Estimated by a model fitted to DFT

Task: estimate the estimated HSE06 result for a complex of the Ta-on-Sn substitution and S on the O sublattice at nearest-neighbour separation in rutile SnO2.
Answer: binding energy of the +7 complex -1.1 eV

Task: estimate the surrogate HSE06 result for a complex of a Bi_Ge substitution and interstitial Mn in germanium.
Answer: binding energy at E_F = the conduction band's bottom 0.25 eV

Q: What does ML-estimated HSE06 give for the C_B-Ti_B pair in hexagonal BN?
A: The binding energy of the complex formed via C_B(+1) + Ti_B(+1) → C_B–Ti_B(+2) is -0.61 eV.

Task: estimate the estimated HSE06 result for one Ga atom in an interstitial position paired with Mo occupying one Ga site at nearest-neighbour distance in monoclinic Ga2O3.
Answer: reaction energy gain for Mo_Ga(0) + Ga_i(+3) → Mo_Ga–Ga_i(+3) 0.61 eV

Task: estimate the surrogate HSE06 result for C on Si's site next to Zn on C's site in 4H-SiC.
Answer: complex binding energy with E_F at the conduction band's bottom 1.47 eV

Task: estimate the ML-HSE06 result for interstitial Fe beside a Mg atom occupying a Hf site in monoclinic HfO2 [P21/c].
Answer: fixed-charge binding energy (q = 0) 1.94 eV

Task: estimate the ML-estimated HSE06 result for a complex of substitutional F on the O sublattice and Se in place of one O atom in rutile GeO2.
Answer: binding energy (attraction positive) for F_O(+1) + Se_O(+1) → F_O–Se_O(+2) -0.08 eV

Task: estimate the ML-predicted HSE06 result for Ga on the Al site beside a Fe atom occupying an Al site in 2H-AlN.
Answer: complex binding energy with E_F at the valence band's top 0 eV

Task: estimate the surrogate HSE06 result for the nearest-neighbour configuration of Ba on the In sublattice and an extra Cl atom between lattice sites in zinc-blende InP.
Answer: pair binding energy for a Fermi level at mid-gap 0.77 eV

Task: estimate the estimated HSE06 result for an interstitial Cr atom next to interstitial Mn in diamond.
Answer: binding energy (attraction positive) for Cr_i(0) + Mn_i(0) → Cr_i–Mn_i(0) 3.4 eV

Task: estimate the estimated HSE06 result for substitutional bromine on the oxygen sublattice next to gallium replacing a lanthanum atom in hexagonal La2O3.
Answer: Fermi-level-dependent binding energy at mid-gap 1.07 eV

Q: What does surrogate HSE06 give for Be in place of one Ti atom paired with Y replacing a Ti atom in rutile TiO2?
A: The binding energy (positive if they attract) (Be_Ti(+1) + Y_Ti(-1) → Be_Ti–Y_Ti(0)) is 0.88 eV.

Q: What does surrogate HSE06 give for the Na-on-Al substitution and the Y-on-Al substitution on neighbouring sites in sapphire (Al2O3)?
A: The complex binding energy for total charge -1 is 0.41 eV.

Task: estimate the ML-estimated HSE06 result for an extra O atom between lattice sites paired with the C-on-In substitution at nearest-neighbour distance in bixbyite In2O3 [Ia-3].
Answer: pair binding energy (C_In(+1) + O_i(+1) → C_In–O_i(+2)) 1.04 eV

Q: What does surrogate HSE06 give for the Al_Hf-V_Zr complex in Hf0.5Zr0.5O2 in hafnia's polar orthorhombic form, with Hf and Zr in alternate (001) planes?
A: The binding energy evaluated at the conduction band's bottom is -0.04 eV.

Task: estimate the ML-estimated HSE06 result for a nearest-neighbor pair of a vacant Ge site and a Sn atom occupying a Si site in SiGe, ordered as zinc blende (the real alloy is random).
Answer: Fermi-level-dependent binding energy at the conduction band's bottom 1.24 eV

Q: What does ML-predicted HSE06 give for the nearest-neighbour configuration of substitutional Te on the S site and substitutional Sr on the Mo site in bulk 2H-MoS2?
A: The binding energy for all-neutral constituents is 0.53 eV.

Task: estimate the surrogate HSE06 result for Cl on O's site next to P on O's site in tetragonal SrTiO3.
Answer: binding energy of the complex formed via Cl_O(+1) + P_O(-1) → Cl_O–P_O(0) -0.05 eV

Task: estimate the ML-predicted HSE06 result for Sb on Zn's site next to interstitial Co in wurtzite ZnO.
Answer: binding energy (Fermi level at mid-gap) -1.18 eV

Task: estimate the ML-HSE06 result for B on Zn's site next to Ta on Zn's site in zinc-blende ZnS.
Answer: binding energy (positive if they attract) (Fermi level at the valence band's top) -0.22 eV

Q: What does ML-HSE06 give for a complex of Nb on the Sn site and an Y atom occupying a Sn site in litharge-type SnO?
A: The binding energy (positive if they attract) (between neutral defects) is -0.16 eV.

Task: estimate the ML-HSE06 result for interstitial Li next to interstitial vanadium (V, which isn't a vacancy) in β-Si3N4 [P63/m].
Answer: association energy (Li(i)⁻ + vanadium(i)⁰ ⇌ (Li(i)–vanadium(i))⁻, positive = bound) 1.58 eV

Task: estimate the estimated HSE06 result for a complex of interstitial Mn and an extra, interstitial O atom in c-Si.
Answer: energy lowering upon pairing, Mn_i(+2) + O_i(0) → Mn_i–O_i(+2) 0.62 eV

Task: estimate the ML-HSE06 result for Si on As's site next to interstitial Cr in zinc-blende GaAs [F-43m].
Answer: energy released by the reaction Si_As(-1) + Cr_i(+2) → Si_As–Cr_i(+1) 0.94 eV